Within ML-DFT (r2SCAN), Zr4PdZn [I422] is found to have an interband imaginary permittivity ε″ at 0.5 eV of 126.